Estimates, from a fitted model

# ML-estimated volume per atom [Å³]; ML-estimated room-temperature thermal conductivity [W/(m K)]; ML-estimated bulk modulus [GPa]
CaBr2O2 = 21.0 1.5 29
BiNb2K3Se11 = 28.7 0.60 20
CuSiSO = 16.63 3.1 50
YAu2Se4O16 (No. 12) = 15.19 2.7 30
SnCd2 = 25.5 38 46
BiSc3B = 19.59 16 90
K2SiNiO4 = 14.93 2.5 63
HgCaO2 = 16.65 6.2 72
MgPt2Pr2 = 23.2 12 80
PrP3Al7 = 19.25 13 78
RbPrS2O8 = 13.93 1.7 52
RuO0.8Se1.2 = 14.47 7.8 180
HfRb2I6 (No. 225) = 42.3 0.50 12
In5K3P6O24 (No. 15) = 13.63 2.7 57
Br0.6I0.4Cl = 32.4 0.72 9
Ta5Y2Se4 = 20.9 7.2 73
C7H2O9Ce = 12.37 3.1 26
NbSi6 = 15.50 25 140
SmOI = 24.8 2.8 38
Co2O14Sb3Tb3 = 12.15 2.7 160
AlY3O6 = 13.15 4.8 160
Cr3Ca6Se2Br3O18 = 15.51 1.7 66
Y2MnZnO6 = 11.14 2.5 180
LiFe3H6S2O14 = 9.60 3.6 59